Predictions of a model fitted to DFT for possibly hypothetical materials (not simulated directly):

Li2CdPaF8 (P21/m) | ML-r2SCAN shifted to the HSE06 gap | estimated onset above band gap 0.710 eV